Surrogate-model predictions

Crystal & Method & Remark & Work of separation [J/m²] \\
\hline
P-421m BaSe3(100) on P-3m1 BaMg2Bi2(0001) & surrogate r²SCAN+rVV10 & - & 0.8 \\
PdSb$_{2}$(110) grown on Ir(111) & surrogate r²SCAN+rVV10 & - & 2.8 \\
Nb(100) grown on hexagonal BN(0001) & surrogate r²SCAN+rVV10 & this method failed a lab check: work of separation & 0.7 \\
Zr$_{2}$InN(0001) grown on TbAs(100) & surrogate r²SCAN+rVV10 & - & 2.6 \\